Surrogate-model predictions for possibly hypothetical materials (not calculations).

compound  symmetry  case  method  result
barium magnesium oxide (BaMgO2)  No. 155  (10-14) facet, from the bulk band edges  ML-r²SCAN  ionization potential 4.08 eV
silver gold fluoride (Ag8AuF6)  No. 123  -  ML-r²SCAN  bulk modulus B 85 GPa